Estimates, from a fitted model

ML-estimated Debye temperature [K]:
intermetallic LiPt3: 280
Ba4Mn3O7(BO3): 340
intermetallic Li0.8Na0.2: 260
As8Pr7Ge10: 300
Lu3BiS6 (lutetium bismuth sulfide): 240
NiAsO: 400
Ge4Sb3: 250
intermetallic TmCu4Au: 270
AsOs3Si2: 330
LaFe4As11.52Bi0.48: 400
Nb0.43Mo0.57: 380
Sc3SiSb5S10: 250
LaC5 (lanthanum carbide): 470
NaNiN (sodium nickel nitride): 380
DyAgP2: 310
LiAu2Si (lithium gold silicide): 220